Approximate values from a learned model.

RbCuO [I4/mmm] was studied in ML-r2SCAN, where its hole eff. mass (ab plane) equals 9 mₑ.
rhombohedral TlRu(PO₄)₂ [R3̄, No. 148] was studied in ML-r2SCAN, where its hole eff. mass (ab plane) equals 2.8 mₑ.
Within ML-r2SCAN, rhombohedral K₂Sr₅Pd₂S₂O₁₄ [R3̄m, No. 166] is found to have a hole eff. mass (ab plane) of 4 mₑ.
Ge4PbCl10 [I4/m] was studied in ML-r²SCAN+rVV10, where its hole eff. mass (ab plane) equals 4 mₑ.
Within ML-r2SCAN, rhombohedral In₈Ga₇FeO₂₄ [R3̄, No. 148] is found to have a hole eff. mass (ab plane) of 6 mₑ.
Within ML-r²SCAN+rVV10, tetragonal KTmSeS [P4̄2m, No. 111] is found to have a hole eff. mass (ab plane) of 0.5 mₑ.
Within ML-r2SCAN, rhombohedral Ba₄La₂Ti₃Nb₂O₁₈ [R3̄m, No. 166] is found to have a hole eff. mass (ab plane) of 2.2 mₑ.
Within ML-r²SCAN+rVV10, hexagonal Fr₂Zn₆Te₄S₃ [P6₃/mmc, No. 194] is found to have a hole eff. mass (ab plane) of 0.4 mₑ.
tetragonal SrMnF₄ [I4₁/a, No. 88] was studied in ML-r²SCAN+U, where its hole eff. mass (ab plane) equals 19 mₑ.
Within ML-r2SCAN, BaCaCu4V4O16 [I-42d] is found to have a hole eff. mass (ab plane) of 21 mₑ.
Within ML-r²SCAN+rVV10, tetragonal Ba₄PbS₅ [I4, No. 79] is found to have a hole eff. mass (ab plane) of 4 mₑ.
GeBi2CdO6 [P-6] was studied in ML-r2SCAN, where its hole eff. mass (ab plane) equals 4 mₑ.
Within ML-r²SCAN+rVV10, hexagonal BaSe [P6₃/mmc, No. 194] is found to have a hole eff. mass (ab plane) of 1.4 mₑ.
Within ML-r2SCAN, Ca4As2O [I4/mmm] is found to have a hole eff. mass (ab plane) of 0.8 mₑ.
tetragonal K₂ZnIBrCl₂ [I4mm, No. 107] was studied in ML-r²SCAN+rVV10, where its hole eff. mass (ab plane) equals 1.2 mₑ.
rhombohedral K₈OBr₃H₃ [R3̄m, No. 166] was studied in ML-r²SCAN+rVV10, where its hole eff. mass (ab plane) equals 24 mₑ.
Within ML-r2SCAN, tetragonal Sc₂Ni₂InBi [I4̄2d, No. 122] is found to have a hole eff. mass (ab plane) of 0.7 mₑ.
Within ML-r2SCAN, tetragonal KCuCl₂Br [I4/mcm, No. 140] is found to have a hole eff. mass (ab plane) of 1.0 mₑ.
Within ML-r2SCAN, rhombohedral Pb₄Sc₃BiO₁₄ [R3̄m, No. 166] is found to have a hole eff. mass (ab plane) of 1.9 mₑ.
tetragonal Rb₂KCa₂Cl₇ [I4/mmm, No. 139] was studied in ML-r²SCAN+rVV10, where its hole eff. mass (ab plane) equals 5 mₑ.
rhombohedral TlLi₂CrBr₆ [R3̄, No. 148] was studied in ML-r²SCAN+rVV10, where its hole eff. mass (ab plane) equals 1.5 mₑ.
tetragonal YPaN₂Te [I4mm, No. 107] was studied in ML-r2SCAN, where its hole eff. mass (ab plane) equals 0.4 mₑ.
tetragonal Tl₃InSe₄ [I4̄2m, No. 121] was studied in ML-r²SCAN+rVV10, where its hole eff. mass (ab plane) equals 0.4 mₑ.
Within ML-r2SCAN, MgSnIrO6 [P-31c] is found to have a hole eff. mass (ab plane) of 2.9 mₑ.
Within ML-r²SCAN+U, MnTeNO6 [P42nm] is found to have a hole eff. mass (ab plane) of 2.9 mₑ.
Within ML-r²SCAN+rVV10, tetragonal InAl₂As₃ [I4̄m2, No. 119] is found to have a hole eff. mass (ab plane) of 0.4 mₑ.
tetragonal KInI₂ [P4/mmm, No. 123] was studied in ML-r²SCAN+rVV10, where its hole eff. mass (ab plane) equals 0.24 mₑ.
Within ML-r2SCAN, tetragonal SbInTe₃ [I4₁/amd, No. 141] is found to have a hole eff. mass (ab plane) of 0.4 mₑ.
Within ML-r2SCAN, tetragonal CaTb₂S₄ [I4̄2d, No. 122] is found to have a hole eff. mass (ab plane) of 0.8 mₑ.
rhombohedral LiNi₂OsO₆ [R3, No. 146] was studied in ML-r²SCAN+U, where its hole eff. mass (ab plane) equals 5 mₑ.
Within ML-r²SCAN+rVV10, rhombohedral LiYS₂ [R3̄m, No. 166] is found to have a hole eff. mass (ab plane) of 2.2 mₑ.
Within ML-r2SCAN, hexagonal Sr₆InN₅ [P6₃/mcm, No. 193] is found to have a hole eff. mass (ab plane) of 3 mₑ.